Crystal	Space group	System	Theory	Defect formation energy [eV]
tetragonal ScIn3S6 (scandium indium sulfide)	No. 141	neutral In vacancy (V_In), under indium-rich conditions	ML-r²SCAN	4.2
tetragonal intermetallic TiCoIr2	No. 123	neutral Co vacancy (V_Co), under cobalt-rich conditions	ML-r²SCAN	2.1